Predictions of a model fitted to DFT for possibly hypothetical materials

dysprosium dihydride (111) [Fm-3m]/zirconium diselenide (0001) [P-3m1] was studied in ML-r2SCAN+rVV10 with HSE06 band edges (remark: this method failed a lab check; 4f levels left out), where its electron barrier equals 0.18 eV.
Cmcm HfGe2(010) on F-43m GaN(110) was studied in ML-r2SCAN+rVV10 with HSE06 band edges (remark: this method failed a lab check), where its electron barrier equals 0.66 eV.
vanadium aluminum carbide (0001) [P63/mmc]/aluminum arsenide (110) [F-43m] was studied in ML-r2SCAN+rVV10 with HSE06 band edges (remark: this method failed a lab check), where its electron barrier equals 0.58 eV.
BaPd (010) [Cmcm]/lead titanate (100) [P4mm] was studied in ML-r2SCAN+rVV10 with HSE06 band edges (remark: this method failed a lab check), where its electron barrier equals 0.21 eV.
Within ML-r2SCAN+rVV10 with HSE06 band edges, BaMoO3 (100) [Pm-3m]/Y2MoO6 (010) [C2/c] (remark: this method failed a lab check) is found to have an electron barrier of 0.41 eV.
Within ML-r2SCAN+rVV10 with HSE06 band edges, YGe3 (001) [Cmcm]/calcium cyanamide (01-12) [R-3m] (remark: this method failed a lab check) is found to have an electron barrier of 2.34 eV.
Within ML-r2SCAN+rVV10 with HSE06 band edges, molybdenum dioxide (10-1) [P21/c]/NaMgAs (001) [P4/nmm] (remark: this method failed a lab check) is found to have an electron barrier of 1.73 eV.
copper monotelluride (001) [Pmmn]/strontium oxide (100) [Fm-3m] was studied in ML-r2SCAN+rVV10 with HSE06 band edges (remark: this method failed a lab check), where its electron barrier equals 3.91 eV.
hafnium (0001) [P63/mmc]/sodium nitrate (10-14) [R-3c], fit 2 was studied in ML-r2SCAN+rVV10 with HSE06 band edges (remark: this method failed a lab check), where its electron barrier equals 1.05 eV.
Within ML-r2SCAN+rVV10 with HSE06 band edges, praseodymium (0001) [P63/mmc]/strontium sulfide (100) [Fm-3m] (remark: this method failed a lab check; 4f levels left out) is found to have an electron barrier of 0.23 eV.
tantalum nitride (100) [Fm-3m]/Sr2ZnN2 (001) [I4/mmm] was studied in ML-r2SCAN+rVV10 with HSE06 band edges (remark: this method failed a lab check), where its electron barrier equals 0.68 eV.
Cmcm Hf3AlN(001) on Pm-3m CsCl(110) was studied in ML-r2SCAN+rVV10 with HSE06 band edges (remark: this method failed a lab check), where its electron barrier equals 1.37 eV.
Within ML-r2SCAN+rVV10 with HSE06 band edges, trititanium aluminide (20-21) [P63/mmc]/strontium oxide (100) [Fm-3m], fit 2 (remark: this method failed a lab check) is found to have an electron barrier of 0.51 eV.
molybdenum disilicide (101) [I4/mmm]/nickel chloride (0001) [R-3m] was studied in ML-r2SCAN+rVV10 with HSE06 band edges (remark: this method failed a lab check), where its electron barrier equals 1.45 eV.
Gd2BiO2 (001) [I4/mmm]/thallium(III) fluoride (101) [Pnma] was studied in ML-r2SCAN+rVV10 with HSE06 band edges (remark: this method failed a lab check; 4f levels left out), where its electron barrier equals -0.74 eV.
dinickel germanide (101) [Pnma]/lead titanate (110) [Pm-3m] was studied in ML-r2SCAN+rVV10 with HSE06 band edges (remark: this method failed a lab check), where its electron barrier equals 0.37 eV.
ruthenium (10-10) [P63/mmc]/Ag2ZnGeS4 (010) [Pc] was studied in ML-r2SCAN+rVV10 with HSE06 band edges (remark: this method failed a lab check), where its electron barrier equals 0.85 eV.
Within ML-r2SCAN+rVV10 with HSE06 band edges, Ni3Sn4 (100) [C2/m]/copper cadmium tin sulfide (001) [I-42m] (remark: this method failed a lab check) is found to have an electron barrier of 0.17 eV.
Within ML-r2SCAN+rVV10 with HSE06 band edges, ScNi2 (111) [Fd-3m]/strontium fluoride (111) [Fm-3m], fit 3 (remark: this method failed a lab check) is found to have an electron barrier of 1.75 eV.
Within ML-r2SCAN+rVV10 with HSE06 band edges, niobium (110) [Im-3m]/zinc monoarsenide (100) [Pbca] (remark: this method failed a lab check) is found to have an electron barrier of 0.76 eV.
Pm-3m MgPd(110) on Cmc21 CaMgF4(010) was studied in ML-r2SCAN+rVV10 with HSE06 band edges (remark: this method failed a lab check), where its electron barrier equals 2.22 eV.
Within ML-r2SCAN+rVV10 with HSE06 band edges, ScPd3 (111) [Pm-3m]/zirconia (101) [P42/nmc] (remark: this method failed a lab check) is found to have an electron barrier of 1.66 eV.
Within ML-r2SCAN+rVV10 with HSE06 band edges, Cu3Al (100) [Pmmn]/strontium nitride iodide (11-20) [R-3m], fit 3 (remark: this method failed a lab check) is found to have an electron barrier of 1.38 eV.
tungsten monoboride (001) [I41/amd]/barium sulfide (100) [Fm-3m] was studied in ML-r2SCAN+rVV10 with HSE06 band edges (remark: this method failed a lab check), where its electron barrier equals 0.77 eV.